Calculated results with some random noise added

crystal, case, theory, remark, binding energy (positive if they attract) (Sc_Hf(+1) + Y_Hf(0) → Sc_Hf–Y_Hf(+1)) [eV]
monoclinic hafnium(IV) oxide, complex formed by a Sc atom occupying a Hf lattice site and an Y atom occupying a Hf lattice site, approximate HSE, the host may rearrange around Sc_Hf–Y_Hf(+1); the host may rearrange around Sc_Hf(+1), 1.5